Estimates, from a fitted model

# ML-estimated forbidden gap [electron volts]; ML-estimated bulk modulus K [GPa]; ML-estimated average volume per atom [Å³]; ML-estimated enthalpy of formation from the elements [eV per atom]; ML-estimated thermal conductivity [W/(cm K)]
SrZnGeTe4 | 0.9, 28, 32.1, -0.74, 0.0084
In0.08Ga1.92S3 | 3.0, 46, 21.7, -1.02, 0.0214
Zn2AsN3 | 2.8, 160, 11.62, -0.20, 0.164
GaPSe4 | 2.4, 25, 26.3, -0.41, 0.0203
LiAg3V0.9Fe0.1Se4 (P-43m) | 1.2, 29, 24.2, -0.52, 0.0074
KRbCuSe3 | 1.4, 20, 30.1, -0.85, 0.0064
Bi0.03Tb0.97Cu3Te3 | 0.33, 53, 23.3, -0.64, 0.0094
Bi0.92Sb0.08P3Sr3O12 | 4.0, 77, 13.91, -2.81, 0.0140
Na2CdSi0.1Sn0.9S4 | 2.6, 30, 25.6, -0.94, 0.0164
PbS0.2O0.8 | 1.7, 21, 21.8, -1.03, 0.0185
Bi4Pd(SO3)4 | 2.0, 49, 15.47, -1.26, 0.0159
SrMgSiS4 | 4.1, 45, 22.9, -1.61, 0.0148
TiNF | 2.1, 130, 11.14, -2.43, 0.073
Nd3Mo(ClO2)3 | 3.1, 100, 15.67, -3.03, 0.0151
Cs2AgI0.1BiBr5.9 | 2.2, 24, 36.4, -1.25, 0.00337
CsSrCO3F | 6.4, 47, 17.65, -2.64, 0.0117
La6In8S21 | 1.6, 70, 23.1, -1.49, 0.0111
Na3Bi0.94As0.06 | 0.17, 21, 30.5, -0.46, 0.0132
Cd0.83Fe0.17S | 2.2, 61, 23.6, -0.72, 0.0246
C4H19Cs19Hg7N4Se18.05S0.95 | 2.1, 15, 26.4, -0.60, 0.00454
BaCsO4P | 6.9, 47, 17.70, -2.98, 0.0135
Rb2ZnSe2 | 3.4, 22, 32.4, -1.23, 0.0103
Ga0.89In0.11As0.76Sb0.24 | 0.8, 68, 24.6, -0.33, 0.065
C0.25Si0.75 | 1.1, 140, 14.34, 0.00, 0.53